Task: estimate the ML-DFT-r2SCAN result for YPd2GeSi in P4/nmm, #129.
Answer: rms Fermi velocity 6.37 ×10⁵ m/s

Q: What does ML-HSE06+SOC give for the AlAsP (P fraction 0.25)/In0.1875Ga0.8125As0.25P0.75 interface on GaAs(001)?
A: The predicted second layer's gap is 1.80 eV.

Task: estimate the ML-r²SCAN+SOC result for C13H20BrPO4 in C2/c, #15.
Answer: valence spin splitting 0.00 meV

Task: estimate the ML-r²SCAN+rVV10 result for Na3GdBr3Cl3 in R3, #146.
Answer: hole mass (in the ab plane) 4.6 m_e